Formula  Space group  Functional  Shear modulus [GPa]
Ti6Al2Zn2Cu5  Iba2  ML-r2SCAN meta-GGA  68
triclinic In15AgSe16S8  P1  ML-r²SCAN+rVV10  8.5
FeTi4Sn3Te16  Cmmm  ML-r²SCAN+U  14.8
monoclinic TiAlNaO4  P21/c  ML-r2SCAN meta-GGA  56
tetragonal Ni4ScP2  P42/mnm  ML-r2SCAN meta-GGA  83
tetragonal RhSrBaO4  I4mm  ML-r2SCAN meta-GGA  60
Ag2Zn3Sc  P6mm  ML-r2SCAN meta-GGA  44.1
rhombohedral MnCaO2  R-3m  ML-r²SCAN+U  70
tetragonal MgYLa6  P4/mmm  ML-r2SCAN meta-GGA  17.2
tetragonal Ga3InAl4Ba2  P-4m2  ML-r2SCAN meta-GGA  35.3
orthorhombic Ru2S3N5  Ama2  ML-r2SCAN meta-GGA  47.0
tetragonal MnYTbSrN4  P-42m  ML-r2SCAN meta-GGA  67
NaNiO4  I-43d  ML-r2SCAN meta-GGA  15.4
hexagonal Co2Zn2Sr2O7  P63/mmc  ML-r2SCAN meta-GGA  46.4
hexagonal Pt2Pd6Ca3Li3  P-6m2  ML-r2SCAN meta-GGA  35.2
tetragonal LaKS4  P4/nbm  ML-r²SCAN+rVV10  23.9
monoclinic La3Ca4AsS7  C2/m  ML-r²SCAN+rVV10  35.9
monoclinic C4H3KN2O2Se  P2/c  ML-r²SCAN+rVV10  8.0
tetragonal CuNbPuLiS4  P-4m2  ML-r2SCAN meta-GGA  34.1
TiAl12  R-3  ML-r2SCAN meta-GGA  41.2
tetragonal BeCdGe4  P41  ML-r²SCAN+rVV10  43.4
orthorhombic Ba3Ge2Si  Pnma  ML-r2SCAN meta-GGA  17.7
Rb2U3O8(IO3)4  P21  ML-r2SCAN meta-GGA  16.6
orthorhombic W2Cd5Cr3Zn10N20  Pban  ML-r2SCAN meta-GGA  54
monoclinic MgCd2Cl6  P21/c  ML-r2SCAN meta-GGA  10.9
monoclinic Cu2CeNa2S4  C2/m  ML-r2SCAN meta-GGA  22.5
orthorhombic Pd2CeBa  Pmmn  ML-r²SCAN+rVV10  14.3
cubic SnZr2N4  Fd-3m  ML-r2SCAN meta-GGA  104
rhombohedral InHf2Li2  R-3m  ML-r²SCAN+rVV10  33.4
PdPt2Ga4  C2/m  ML-r²SCAN+rVV10  41.5
orthorhombic Fr2La2CuB3O9  Amm2  ML-r2SCAN meta-GGA  26.4
KTlRe2O8  P-1  ML-r2SCAN meta-GGA  9.5